Surrogate-model predictions

crystal, functional, work of separation [J/m²]
NaCl-type ThSe (100)/cubic NbN (100) interface, ML-estimated r2SCAN+rVV10, 1.3
perovskite GdGaO₃ (100)/cubic K₂O (110) interface, ML-estimated r2SCAN+rVV10, 1.4